Machine-learning estimates, not calculations

formula; functional; remark; work of separation [J/m²]
Pnma Ru2Si (001)/P4_2/mnm IrO2 (100) interface; estimated r²SCAN+rVV10; -; 3.32
I4/mmm TiH2(112) on F-43m TmNiSb(110); estimated r²SCAN+rVV10; this method failed a lab check: work of separation; 2.23
Pm-3m ScAl3 (110)/R-3m KDyS2 (10-14) interface; estimated r²SCAN+rVV10; this method failed a lab check: work of separation; 1.03
P6/mmm ZrB2 (10-11)/Pm-3m ZrRu (100) interface; estimated r²SCAN+rVV10; -; 4.43
Fm-3m Al (111)/P-3m1 CaMg2As2 (10-11) interface; estimated r²SCAN+rVV10; this method failed a lab check: work of separation; 0.71
I4_1/amd Mo2N (001)/Pm-3m RuAl (111) interface; estimated r²SCAN+rVV10; -; 4.03
P63mc MoN(10-10) on Pm-3m SrHg(100); estimated r²SCAN+rVV10; -; 2.19
P4_2/nmc HfO2 (101)/Fm-3m PrN (100) interface; estimated r²SCAN+rVV10; -; 1.01
R-3m Bi3Se4 (0001)/Pnna GeAsSe (001) interface; estimated r²SCAN+rVV10; this method failed a lab check: work of separation; 0.26
RuAl(110) on LaGaO3(100) (orthorhombic perovskite structure); estimated r²SCAN+rVV10; this method failed a lab check: a work of adhesion's change between two substrates; 2.26
Cmcm ZrSi2 (021)/P6_3/mmc Tc (10-11) interface; estimated r²SCAN+rVV10; -; 4.58
Fm-3m Fe3Si (111)/R-3m NaLuS2 (0001) interface; estimated r²SCAN+rVV10; this method failed a lab check: work of separation; 1.16
Fd-3m C (110)/I4/mcm Ba3SiO5 (112) interface; estimated r²SCAN+rVV10; -; 0.53
Im-3m Fe (110)/P6_3/m Si3N4 (0001) interface; estimated r²SCAN+rVV10; this method failed a lab check: work of separation; 3.21
I4_1/a CaZnF4 (112)/R-3 SbI3 (0001) interface; estimated r²SCAN+rVV10; -; 0.26
P6_3/mmc La (0001)/F-43m BP (110) interface; estimated r²SCAN+rVV10; this method failed a lab check: work of separation; 2.54
Fd-3m HfW2(111) on Fm-3m Al(100); estimated r²SCAN+rVV10; -; 4.81
P6_3/mmc WSe2 (0001)/I4/mmm Ba2SnO4 (001) interface; estimated r²SCAN+rVV10; -; 0.41
Cmcm ZrGe2 (021)/Pm-3m YMg (110) interface; estimated r²SCAN+rVV10; -; 2.74
P6_3/mmc Dy (10-10)/I4_1/a BaWO4 (001) interface; estimated r²SCAN+rVV10; this method failed a lab check: work of separation; 1.31
Ba (110)/FeB-structured TiB (101); estimated r²SCAN+rVV10; this method has passed no lab check, and failed one on pairs that react; 2
F-43m ScAuSn(110) on P213 FeSi(100); estimated r²SCAN+rVV10; -; 2.84
Fm-3m Cu(100) on C2/c BiVO4(110); estimated r²SCAN+rVV10; this method failed a lab check: work of separation; 0.99
Fd-3m Ti2C (100)/Pnnm CaCl2 (100) interface; estimated r²SCAN+rVV10; this method failed a lab check: work of separation; 0.79
Cmcm FeAl6 (100)/Fm-3m ErSb (100) interface; estimated r²SCAN+rVV10; -; 1.36
Al (001)/bixbyite-structured Sc2O3 (110); estimated r²SCAN+rVV10; this method failed a lab check: a work of adhesion's change between two substrates; 1.1
Im-3m Ta(100) on P4/mmm FePt(101); estimated r²SCAN+rVV10; -; 4.5
C2/m Nb2Se (001)/R-3m CdCl2 (0001) interface; estimated r²SCAN+rVV10; this method failed a lab check: work of separation; 0.35
C2/c Ta6S(10-1) on P4/mbm Mo3B2(201); estimated r²SCAN+rVV10; -; 3.96
Pm-3m ScF3 (100)/P4/nmm BaZrN2 (001) interface; estimated r²SCAN+rVV10; -; 0.43
P4/mmm PdHg (101)/P-3m1 Ni2In3 (01-11) interface; estimated r²SCAN+rVV10; -; 1.9
Mo (110)/W-terminated CuAl2-structured W2B (001); estimated r²SCAN+rVV10; this method has passed no lab check, and failed one on pairs that react; 6.2